Machine-learning estimates, not calculations

TaN(11-20) [P-62m] on top of tetragonal SrTiN₂(001) was studied in surrogate r2SCAN+rVV10 (remark: this method failed a lab check: work of separation), where its work of interfacial separation equals 1.32 J m-2.